Estimates, from a fitted model

ML-estimated bandgap [electronvolts]
Cu1 Lu5 Se8: 1.67
ZnIn2Se2.28Te1.72: 1.62
Hg3Ag2Se4 (space group C2/m): 1.03
Cu6 Ge6 H12 Se24: 1.55
Na1 O8 Ti3 Tm1: 3.35
K2Cs0.25Rb0.75SbS4: 2.84
Ge0.9Sn0.1P (space group C2/m): 0.94
Li4.37Mn0.089In0.801Sn0.24Se4: 2.38